# Values estimated by a neural network for known or invented materials

* La (001) bonded to Mo2C (110) (ζ-Fe2N type): ML-r²SCAN+rVV10 (remark: this method failed a lab check) ideal work of separation 3.27 J m⁻²
* Au (111) bonded to Bi2O3 (010) (bismite type): ML-r²SCAN+rVV10 (remark: this method failed a lab check) ideal work of separation 0.59 J m⁻²
* Cr (110) bonded to LaGaO3 (100) (orthorhombic perovskite type): ML-r²SCAN+rVV10 (remark: this method failed a lab check) ideal work of separation 2.48 J m⁻²
* K (110) bonded to IrO2 (100) (rutile type): ML-r²SCAN+rVV10 (remark: this method failed a lab check) ideal work of separation 2.10 J m⁻²
* Bi(0001) on C-ended Ti3AlC(001) (antiperovskite structure): ML-r²SCAN+rVV10 (remark: this method failed a lab check) ideal work of separation 1.12 J m⁻²
* Cd (0001) bonded to ScPO4 (100) (zircon type): ML-r²SCAN+rVV10 (remark: this method failed a lab check) ideal work of separation 0.41 J m⁻²
* Zn(0001) on C(111) (diamond structure): ML-r²SCAN+rVV10 (remark: this method failed a lab check) ideal work of separation 0.62 J m⁻²
* TiAl (101) bonded to In2O3 (110) (bixbyite structure): ML-r²SCAN+rVV10 (remark: this method failed a lab check) ideal work of separation 2.84 J m⁻²
* NiAl (110) bonded to NbN (110) (rock salt type): ML-r²SCAN+rVV10 (remark: this method failed a lab check) ideal work of separation 2.98 J m⁻²
* AgMg (110) bonded to CaZrO3 (001) (orthorhombic perovskite type): ML-r²SCAN+rVV10 (remark: this method failed a lab check) ideal work of separation 1.15 J m⁻²
* Li (110) bonded to Na2O (110) (antifluorite type): ML-r²SCAN+rVV10 (remark: this method failed a lab check) ideal work of separation 1.13 J m⁻²
* CuZn (110) bonded to WSi-terminated W5Si3 (110) (W5Si3 type): ML-r²SCAN+rVV10 (remark: this method failed a lab check) ideal work of separation 3.58 J m⁻²
* Au (111) bonded to NiSi (111) (MnP type): ML-r²SCAN+rVV10 (remark: this method failed a lab check) ideal work of separation 2.46 J m⁻²
* Ca (111) bonded to AlF3 (10−10) (rhombohedral trifluoride type): ML-r²SCAN+rVV10 (remark: this method failed a lab check) ideal work of separation 1.32 J m⁻²
* Ca (111) bonded to BiOCl (001) (matlockite type): ML-r²SCAN+rVV10 (remark: this method failed a lab check) ideal work of separation 1.20 J m⁻²
* Zn(0001) on V-ended VB2(0001) (aluminium diboride structure): ML-r²SCAN+rVV10 (remark: this method failed a lab check) ideal work of separation 3.56 J m⁻²
* Ag (111) bonded to ZnGa2O4 (001) (spinel type): ML-r²SCAN+rVV10 (remark: this method failed a lab check) ideal work of separation 0.95 J m⁻²
* Ir (001) bonded to CaWO4 (112) (scheelite type): ML-r²SCAN+rVV10 (remark: this method failed a lab check) ideal work of separation 0.95 J m⁻²
* Pb (001) bonded to BaO (110) (rock salt type): ML-r²SCAN+rVV10 (remark: this method failed a lab check) ideal work of separation 0.84 J m⁻²
* TiN (001) bonded to Ta3N5 (011) (pseudobrookite type): ML-r²SCAN+rVV10 (remark: this method failed a lab check) ideal work of separation 1.26 J m⁻²
* RuAl (110) bonded to Sc2Si2O7 (111) (thortveitite type): ML-r²SCAN+rVV10 (remark: this method failed a lab check) ideal work of separation 1.10 J m⁻²
* Al (111) bonded to Nb2O5 (111) (B-type pentoxide type): ML-r²SCAN+rVV10 (remark: this method failed a lab check) ideal work of separation 1.11 J m⁻²
* Al3Sc (111) bonded to ZrO2 (−111) (baddeleyite structure): ML-r²SCAN+rVV10 (remark: this method failed a lab check) ideal work of separation 1.21 J m⁻²
* CuZn (110) bonded to BaO (001) (rock salt type): ML-r²SCAN+rVV10 (remark: this method failed a lab check) ideal work of separation 0.79 J m⁻²
* NiAl (110) bonded to WO3 (−101) (monoclinic tungsten trioxide type): ML-r²SCAN+rVV10 (remark: this method failed a lab check) ideal work of separation 0.80 J m⁻²
* Pd(001) on TaSi2(10−11) (C40 structure): ML-r²SCAN+rVV10 (remark: this method failed a lab check) ideal work of separation 4.53 J m⁻²
* Ni (001) bonded to B2O3 (01−11) (trigonal boria type): ML-r²SCAN+rVV10 (remark: this method failed a lab check) ideal work of separation 0.62 J m⁻²
* Au(001) on SrMoO4(112) (scheelite structure): ML-r²SCAN+rVV10 (remark: this method failed a lab check) ideal work of separation 0.57 J m⁻²
* Mo (110) bonded to AlPO4 (10−12) (berlinite type): ML-r²SCAN+rVV10 (remark: this method failed a lab check) ideal work of separation 1.28 J m⁻²
* Cr (110) bonded to TaSi2 (10−11) (C40 type): ML-r²SCAN+rVV10 (remark: this method failed a lab check) ideal work of separation 3.93 J m⁻²
* Ta(110) on Ni2B(112) (CuAl2 structure): ML-r²SCAN+rVV10 (remark: this method failed a lab check) ideal work of separation 5.02 J m⁻²
* Rh(001) on C-ended W2C(110) (ζ-Fe2N structure): ML-r²SCAN+rVV10 (remark: this method failed a lab check) ideal work of separation 4.30 J m⁻²